formula & functional & valence-band offset (ZnCN₂ minus ScAlN₂) [eV] \\
\hline
film of ZnCN₂ (110) [I-42d] on ScAlN₂ (010) [Pmc2₁] [wurtzite (10-10)] & ML-r2SCAN+rVV10 with HSE06 band edges & -0.83 \\